Neural-network predictions for known or invented materials (not calculations).

ML-r2SCAN run on Rh (Fm-3m, #225), Co in dilute solid solution finished: ΔH_sol (elemental solute reference) = 0.16 eV
ML-r2SCAN+rVV10 run on Bi6 Cs3 Fr2 K9 Na4 (P-1, #2) finished: estimated electronic band gap = 0.48 eV
ML-r2SCAN run on Cr14Sn2SbSe24 (I41/amd), (001) surface finished: surface formation energy = 0.34 J/m^2
ML-r2SCAN+rVV10 run on Li2O(111) grown on cubic C(110) (remark: this method failed a lab check) finished: work per unit area to separate the interface into two free surfaces = 0.49 J/m^2
ML-r2SCAN+rVV10 run on Ca2 Cu2 Ni2 Sr4 Zn3 (Pmmm, #47) finished: formation enthalpy = -0.09 eV per atom
ML-r2SCAN+rVV10 run on a-In0.65Ge0.17Ti0.11La0.07O1.64 (remark: a learned potential made the glass) finished: formation energy per atom (E_form) = -2.11 eV per atom
ML-r2SCAN run on Ge7 Rh5 (I4mm, #107) finished: plasma energy = 2.78 eV
ML-r2SCAN run on Co1 Ni7 (Fm-3m, #225), Co–Ni exchange defect, charge: 0 finished: antisite pair formation energy (nearby sites) = -0.06 eV